Surrogate-model predictions for real and hypothetical materials (not simulated directly)

ML-DFT-r2SCAN run on BaDy3Si7P25 (space group Cmce) finished: electronic part of the relative permittivity at the r²SCAN level = 10
ML-r2SCAN+rVV10 run on Cu3Sc5In2S10 (space group P2/m) finished: predicted bandgap energy = 0.8 eV
ML-HSE06 with spin–orbit coupling run on In₀.₁₈₇₅Al₀.₁₂₅Ga₀.₆₈₇₅As/Al₀.₇₅Ga₀.₂₅Sb heterostructure, coherently strained to (001)-oriented InP (remark: this method failed a lab check) finished: valence band offset of In₀.₁₈₇₅Al₀.₁₂₅Ga₀.₆₈₇₅As with respect to Al₀.₇₅Ga₀.₂₅Sb = -0.5 eV
an ML model of the study of adsorption in HSE06 (starting from r2SCAN+rVV10's structures) run on Al₃MnN₄ (space group P3m1), (112̄0) facet finished: E_ads of CO (HSE06) = -1.3 eV
ML-r2SCAN+rVV10 with HSE06 band edges run on R3̄m Sb₂Te₂Se(0001) with a R3̄m Bi₂GeTe₄(0001) overlayer finished: valence band offset of Bi₂GeTe₄ with respect to Sb₂Te₂Se = -0.4 eV
ML-DFT-r2SCAN run on CaCrO₆Ra₂ (space group Fm3̄m) finished: B0 = 118 GPa
ML-r2SCAN+rVV10 with HSE06 band edges run on scheelite-structured calcium tungstate (001) covered by cobalt(0001) finished: electron injection barrier = 1.4 eV
ML-DFT-HSE06 run on CuInO₅V (space group P2₁/c), H in an interstitial position (Hᵢ) (remark: further charges may be stable) finished: E(+1/0) - E_VBM = 2.2 eV
ML-r2SCAN with HSE06's shift run on amorphous Sn95Mo5 oxide (remark: a learned potential made the glass; this method failed a lab check) finished: predicted E_Tauc = 2.4 eV
ML-HSE06 with spin–orbit coupling run on In0.5Ga0.5As0.9375Sb0.0625/InP on InP(110) (remark: this method failed a lab check) finished: valence band offset of In₀.₅Ga₀.₅As₀.₉₃₇₅Sb₀.₀₆₂₅ with respect to InP = 0.5 eV
ML-DFT-r2SCAN run on Fe₈Ti (space group I4/mmm), (0 0 1) facet finished: surface energy per unit area = 2.4 J/m^2
ML-r2SCAN+rVV10 with HSE06 band edges run on Ta(110) on Sc2Si2O7(110) (thortveitite structure) finished: electron injection barrier = 1.6 eV
ML-DFT-r2SCAN run on FeGeMoP₈ (space group P2₁2₁2) finished: modulus of elasticity in shear = 120 GPa
ML-DFT-HSE06 run on Al₀.₇₂Ti₀.₂₈O₁.₆₄ glass (remark: a learned potential made the glass) finished: predicted energy gap including band tails = 4.4 eV
ML-r2SCAN+rVV10 run on Sb₂Se₅Sr₂ (space group Ima2) finished: valence-band hole effective mass = 0.20 m0
ML-DFT-r2SCAN run on AlBiO₆Se (space group P3̄1c) finished: valence-band hole effective mass = 0.6 m0